Estimates, from a fitted model

compound | ML-estimated volume per atom [Å^3]
Rb4Ge9O9: 20
SrLu2ZnO5 (I4/mcm): 12.9
Ag6Se4W3O20: 14.0
La21Mn8Sn7Ge12: 27
Rb3H2B2As3O13: 14.1
RhRu2Pr: 17.3
FeSe0.71Te0.29: 20
Al3AsO2: 14.5
La2Se5C: 25
AuSeIS3: 28
SrRbSbS3: 30
Li0.8Na1.2MnH4S2O10: 10.3
ScZnO3: 11.2
Er2Si2Rh5Au: 16.0
Fe3Y2P4: 15.2
CeInBi2: 30
Na2FeSeO4F3: 13.3
Ce2Ga9MgO2: 18.3
K2Sb2SeO4F6: 16.1
CrPrSr2O6: 14.5
Cu3Ca2O4Br2: 16.9
TeHgCuCl: 26
Cu3TiRb2F12: 14.8
Hg6NaO3N3H4S: 15.9